Neither calculated nor measured, every value below is a machine-learned model's estimate of what the named method would find. Some random noise has been added.

For the relaxed work of separation (cost per unit area of detaching the film, with the impurity on the more favourable face) of aluminum(001) deposited over a sheet density of 4.2e14 H atoms per cm² on Ti-terminated titanium diboride (0001) (remark: this method has passed no lab check, and failed one on pairs that react), surrogate r2SCAN+rVV10 yields 3.37 J m⁻².
The surrogate r2SCAN number for the interfacial segregation energy (energy at the preferred interface site, taking the semiconductor interior as zero) of the Al_i defect at an interface site in the scandium trialuminide (Cu3Au type)/silicon(110) stack (remark: an idealized interface) is -2.6 eV.
Method: surrogate r2SCAN; property: separation energy per unit area (after relaxation, impurity kept on the side that minimizes the energy); structure: vanadium carbide (110) coated with tin(100), with H impurities at 1.0e15 cm⁻² at the boundary (remark: not checked against measurements); value: about 0.4 J m⁻².
Applied to interstitial C next to interstitial Cu in zinc-blende SiGe (F-43m, an ordered alloy), surrogate HSE06 gives the pair binding energy (> 0 is attractive) for neutral defects as 1.44 eV.
For H on O's site next to Y on Ti's site in tetragonal SrTiO3 (I4/mcm), the surrogate HSE06 complex binding energy (neutral defects, positive = bound) is 0.5 eV.
Checked the surrogate r2SCAN+rVV10 relaxed work of separation for an interface holding Mn at a coverage of 0.69 ML between ruthenium(0001) and B-terminated zirconium diboride (0001) (remark: this method has passed no lab check, and failed one on pairs that react) and got 5.57 J m⁻².
For the relaxed separation energy per unit area for a layer of silver(111) on a substrate of ditungsten carbide (101) with 9.4 atoms of O per square nanometre sandwiched between them (remark: this method has passed no lab check, and failed one on pairs that react), the surrogate r2SCAN+rVV10 value is 0.9 J m⁻².
With surrogate r2SCAN, the bulk-to-interface segregation energy for Ga on the Ge sublattice located at the germanium(100)/Y5Si3 boundary (remark: an idealized interface) is -0.35 eV.
The surrogate r2SCAN functional places the interfacial segregation energy for an interface between yttrium and silicon(111) containing substitutional Se on the Si site (remark: an idealized interface) at about -5.0 eV.
For the trap binding energy (last interstitial only, all species neutral, positive if trapped) of the defect in Si (elemental silicon) made by adding interstitial Pt to a monovacancy with three Te substituted in its first shell, surrogate HSE06 yields 1.53 eV.
For the vacancy-dopant cluster PAsV in diamond-cubic Ge, the cluster binding energy (isolated neutral vacancy and dopants minus the neutral cluster) expected from surrogate HSE06 is 2.82 eV.
This section concerns copper(111) on molybdenum dioxide (100) with 7.3e14 Ti atoms per square centimetre between them (remark: not checked against measurements), whose relaxed separation work in surrogate r2SCAN is about 1.6 J m⁻².
